Machine-learning estimates, not calculations

| Crystal | Method | Remark | Work of separation [J/m²] |
|---|---|---|---|
| film of cubic MgAg(100) on cubic CoS$_2$(100) | ML-r2SCAN+rVV10 | - | 2 |
| film of cubic Au(100) on cubic BaNbO$_3$(100) | ML-r2SCAN+rVV10 | - | 1.9 |
| film of tetragonal Cu$_2$CdGeTe$_4$(103) on orthorhombic RuAs$_2$(010) | ML-r2SCAN+rVV10 | - | 1 |
| film of cubic CsHgF$_3$(100) on tetragonal PdS(001) | ML-r2SCAN+rVV10 | - | 1.1 |
| film of hexagonal WC(11$\bar{2}$0) on rhombohedral NiS(11$\bar{2}$0) | ML-r2SCAN+rVV10 | - | 2.8 |
| In(101) on CaWO4(112) (scheelite structure) | ML-r2SCAN+rVV10 | this method failed a lab check: a work of adhesion's change between two substrates | 0.4 |
| film of orthorhombic V$_3$B$_4$(001) on hexagonal Y$_5$Si$_3$(10$\bar{1}$0) | ML-r2SCAN+rVV10 | - | 3.5 |
| film of tetragonal Nb$_3$B$_2$(100) on monoclinic Cu$_2$SiSe$_3$(010) | ML-r2SCAN+rVV10 | this method failed a lab check: work of separation | 2.6 |
| film of cubic DyH$_2$(111) on cubic LuMg(100) | ML-r2SCAN+rVV10 | - | 1.5 |
| film of cubic Au(100) on monoclinic TaSb$_2$(20$\bar{1}$) | ML-r2SCAN+rVV10 | - | 1.7 |
| I4/mcm CuAl2(101) on Fm-3m Co(110) | ML-r2SCAN+rVV10 | - | 3.7 |
| film of hexagonal Zr$_2$InN(0001) on cubic SrPd$_2$(110) | ML-r2SCAN+rVV10 | - | 3.4 |
| film of hexagonal YCo$_5$(10$\bar{1}$0) on orthorhombic MoO$_3$(100) | ML-r2SCAN+rVV10 | this method failed a lab check: work of separation | 3.2 |
| film of orthorhombic Cu$_2$SnTe$_3$(010) on rhombohedral GaF$_3$(10$\bar{1}$4) | ML-r2SCAN+rVV10 | this method failed a lab check: work of separation | 0.5 |
| film of cubic VH$_2$(111) on cubic Ag(110) | ML-r2SCAN+rVV10 | - | 1.6 |
| Mg(0001)/LaInO$_3$(100) (orthorhombic perovskite structure) | ML-r2SCAN+rVV10 | this method failed a lab check: a work of adhesion's change between two substrates | 1.8 |
| film of tetragonal TaNi$_2$(001) on cubic ScN(100) | ML-r2SCAN+rVV10 | this method failed a lab check: work of separation | 3.5 |
| film of cubic BaSnO$_3$(110) on orthorhombic SrHfO$_3$(001) | ML-r2SCAN+rVV10 | - | 3.4 |
| film of cubic Rh(111) on rhombohedral AgScO$_2$(11$\bar{2}$0) | ML-r2SCAN+rVV10 | this method failed a lab check: work of separation | 1.7 |
| film of cubic HoN(100) on tetragonal BaO$_2$(001) | ML-r2SCAN+rVV10 | - | 1.1 |
| film of tetragonal Ga$_2$AsP(100) [zincblende (110)] on cubic BAs(110) | ML-r2SCAN+rVV10 | - | 1.2 |
| Pm-3m YPt3(100) on Pbcm CaNb2O4(100) | ML-r2SCAN+rVV10 | this method failed a lab check: work of separation | 2.3 |
| film of cubic Li(100) on tetragonal Zr$_3$GeO$_8$(001) | ML-r2SCAN+rVV10 | this method failed a lab check: work of separation | 2.7 |
| film of hexagonal Mg(10$\bar{1}$0) on tetragonal TaAs(001) | ML-r2SCAN+rVV10 | - | 2.7 |